Rough figures, taken from calculations and perturbed at random

β-Ga2O3, first-neighbour pair formed by the Zn-on-Ga substitution and the Be-on-Ga substitution / approximate HSE06 / -1/-2 ionization level above the VBM: 1.96 eV